Rough figures, taken from calculations and perturbed at random.

For Sr on Hf's site next to interstitial H in HfO2 (Pca21), the approximate HSE06 complex binding energy for neutral pair from neutral constituents (positive if bound) is about 4.22 eV.
Our approximate r2SCAN+rVV10 with HSE06 band edges estimate of the hole barrier from PtSe2 into MoTeSe for MoTeSe on PtSe2 (remark: this method failed a lab check: barrier for holes) is about -0.12 eV.
The approximate HSE06 functional places the metastable (-/2-) charge transition level below the CBM for Na on Sr's site next to Sc on Ti's site in tetragonal SrTiO3 (I4/mcm) (remark: sensitive to the host's soft mode; the perfect host can distort, which the reference lacks) at about 3.19 eV.
If approximate r2SCAN is used for vacancy-assisted diffusion of substitutional Sn on B sites in BN (F-43m, zinc-blende, charge state -2), the resulting 3D migration barrier is about 4.25 eV.
Note on a complex of P on the Si site and P on the Si site in quartz (SiO2) (P3221) (remark: the host may rearrange around P_Si–P_Si(0)): complex binding energy for neutral pair from neutral constituents (positive if bound) with approximate HSE06 is about 3.21 eV.
The approximate HSE06 number for the impurity segregation energy (interface minus bulk GaP) of the GaP/Si(001) heterojunction with F incorporated interstitially at the interface (sheet concentration of 1.69×10¹⁴ atoms/cm²) is -0.66 eV.
Entry for a complex of Y on the Hf site and Y on the Hf site in HfO2 (Pca21) (remark: the host may rearrange around Y_Hf–Y_Hf(+1)): approximate HSE06 (+/0) charge transition level above the VBM = 1.26 eV.
When interstitial H diffusion in GeO2 (P42/mnm, rutile, charge state +1) is treated with approximate r2SCAN, the E_m along [0 0 1] is 0.5 eV.
The approximate r2SCAN data give the Gibbs energy of GB segregation for Mo in Ru at 900 K as about 0.0 eV.
At the approximate HSE06 level, the complex binding energy for neutral pair from neutral constituents (positive if bound) for a complex of Re on the Mo site and N on the S site in 2H-MoS2 (P63/mmc) (remark: the donor level of Re_Mo is probably too deep) is 1.53 eV.
The (6+/4+) charge transition level above the VBM obtained with approximate r2SCAN for C on O's site in alpha-Al2O3 (R-3c) (remark: C_O(+6) may not be converged; C_O(+4) may not be converged) is 0.6 eV.
For the rhombohedral RbHoO2 (10-14)/cubic GaSb (110) heterojunction (remark: 4f levels left out), we find the approximate r2SCAN+rVV10 with HSE06 band edges hole barrier from RbHoO2 into GaSb to be about -2.8 eV.
Note that the approximate HSE06 complex binding energy for neutral pair from neutral constituents (positive if bound) for a complex of H at an interstitial site and F on the O site in θ-Al2O3 (C2/m) is about 4.19 eV.
Property: migration energy in the (0 0 1) plane; system: interstitial Br diffusion in La2O3 (P-3m1, hexagonal, charge state -1); approximate r2SCAN value: about 1.2 eV.
With the approximate r2SCAN+rVV10 with HSE06 band edges functional, the hole barrier from SrCl2 into CdF2 for the cubic SrCl2 (111)/cubic CdF2 (111) heterojunction works out to about 1.69 eV.
Note that the approximate r2SCAN activation energy of diffusion for vacancy-assisted diffusion of substitutional Re on Ti sites in Ti (P63/mmc, hcp) is about 3.39 eV.
Based on approximate r2SCAN (Ansatz, on a learned potential's structure, mesh ang: 32), the segregation energy per defect for a Σ3(112) boundary in molybdenum, modeled in a 3-fold cell and decorated with interstitial S in void 1 and interstitial O in void 2 is estimated at -0.81 eV.
